None of the values below was calculated or measured; each is a machine-learned estimate of what the named method would yield. Some random noise has been added.

Property: segregation energy; system: Be on a host lattice site at the junction of MoB (relaxed from COD 9008953) and SiGe(001) (remark: an idealized interface); estimated r2SCAN value: -1.9 eV.
The estimated r2SCAN minimum segregation energy (interface minus semiconductor interior, at the most favourable site) for the Ga_Si substitutional defect at the junction of Na and Si(110) (remark: an idealized interface) is -1.0 eV.
The predicted segregation energy (minimum dopant energy over interface sites minus its energy within the semiconductor) for the Au_i defect at the plane of contact between Er and SiGe(001) (remark: an idealized interface), using estimated r2SCAN, is about -3.7 eV.
Next is substitutional B on the Ge site where Pt₃Sn (relaxed from COD 1523555) meets Ge(001) (remark: an idealized interface), where estimated r2SCAN puts the segregation energy (dopant energy at the best interface site minus that inside the semiconductor) at -0.09 eV.
